Surrogate-model predictions

At the surrogate r2SCAN+rVV10 level, a film of cubic Laves phase MgCu₂(100) on orthorhombic Ti₃B₄(001) shows a work of separation (WoS) of 3.14 J/m^2.
At the surrogate r2SCAN+rVV10 level, the Cu(001)/graphite-structured C(0001) interface (remark: this method failed its lab check) shows an interfacial cleavage energy of 0.46 J/m^2.
According to surrogate r2SCAN+rVV10, a film of orthorhombic HfSi(001) on cubic FeNi₃(110) has a work of separation (WoS) of 3.53 J/m^2.
According to surrogate r2SCAN+rVV10, a film of cubic HoTe(100) on cubic NbRuSb(110) (remark: this method failed a lab check: work of separation) has a work of separation (WoS) of 1.79 J/m^2.
According to surrogate r2SCAN+rVV10, C2/c Pd5B2(100) on Pnma LaRhO3(110) (remark: this method failed a lab check: work of separation) has a work of separation (WoS) of 2.39 J/m^2.
According to surrogate r2SCAN+rVV10, a film of cubic BaF₂(110) on tetragonal CdSnAs₂(101) has a work of separation (WoS) of 0.44 J/m^2.
At the surrogate r2SCAN+rVV10 level, a film of SnSe(100) [Pnma] on rhombohedral Ca₂PI(101̄4) shows a work of separation (WoS) of 0.67 J/m^2.
According to surrogate r2SCAN+rVV10, a film of orthorhombic GdScO₃(110) on orthorhombic AlGaN₂(100) [wurtzite (11-20)] has a work of separation (WoS) of 2.58 J/m^2.